Approximate values: calculated results with some random noise added.

For Ge migration by the interstitial mechanism in BN (P63/mmc, hexagonal, charge 0, unpaired electrons: 2), the approximate HSE06 migration energy for two-dimensional diffusion in the (0 0 1) plane is about 0.15 eV.
The E_rel (lowest found at r = 3.23 Å, q = +3, zero at the nearest pair) for the silicon–fluorine complex (Si_Ga–F_N) in wurtzite GaN (P63mc, no. 186), according to approximate r2SCAN, is -0.69 eV.
Method: approximate HSE06; property: Eb (Cl_S^+1 + V_S^-2 ⇌ (Cl_S-V_S)^-1, > 0 is attractive); structure: the vacancy–chlorine complex (V_S–Cl_S) in zinc-blende ZnS (F-43m, no. 216) (remark: the host may rearrange around Cl_S–v_S(-1)); value: 0.9 eV.
The predicted (+1/0) thermodynamic transition level above the valence band edge for N on O's site next to a vacancy of O in Si2N2O (Cmc21), using approximate PBE0, is about 2.54 eV.
Method: approximate HSE06; property: (+2/+1) thermodynamic transition level below the conduction band edge; structure: the vacancy–calcium complex (V_Y–Ca_Y) in cubic Y2O3 (remark: Ca_Y–v_Y(+2) can rearrange into a lower defect; the host may rearrange around Ca_Y–v_Y(+2); the host may rearrange around Ca_Y–v_Y(+1)); value: 5.43 eV.
The value we adopt for the approximate HSE06 band offset shift (GaP − Si) of C in place of Si at the interface of GaP on Si(001) (1.69×10¹⁴ per cm²) is about 0.0 eV.
What does approximate PBE0 give for the Eb (Sc_Zr^0 + Sc_Zr^0 ⇌ (Sc_Zr-Sc_Zr)^0, > 0 is attractive) of Sc on Zr's site next to Sc on Zr's site in monoclinic ZrO2 (P21/c)? about 1.26 eV.
Result for the vacancy–carbon complex (V_Al–C_N) in wurtzite AlN (remark: C_N–v_Al(+2) can rearrange into a lower defect; C_N–v_Al(+2) may not be converged; C_N–v_Al can rearrange into a lower defect), approximate HSE06 level, (+2/-2) thermodynamic transition level above the valence band edge: about 2.68 eV.
The vacancy formation energy for the germanium–vacancy pair moving on the aluminum sublattice in fcc Al, according to approximate r2SCAN, is about 0.51 eV.
